# Surrogate-model predictions for known or invented materials (not calculations)

Compound & Space group & System & Theory & γ_surf [J m-2] \\
\hline
Rh3Hf4Si(10-11) surface & R-3m, #166 & - & ML-r2SCAN & 1.80 \\
Th2Ir2C3 & Pnnm & (021) surface & ML-r2SCAN & 1.55 \\
ordered Sn0.5Ge0.5Te(011) surface & Pnma, #62 & - & ML-r2SCAN+rVV10 & 0.30 \\
Y6CoGa2 & P-62m & (11-21) surface & ML-r2SCAN & 1.09 \\
Si6PtAs2(110) surface & Immm, #71 & - & ML-r2SCAN+rVV10 & 1.04 \\
Cu6La6Li3Te12As8(102) surface & P2, #3 & - & ML-r2SCAN & 0.49 \\
Si6Rh5W4(010) surface & Ibam, #72 & - & ML-r2SCAN & 2.15 \\
Rb4NaVWO4F8 & Cm & (010) surface & ML-r2SCAN+rVV10 & 0.39 \\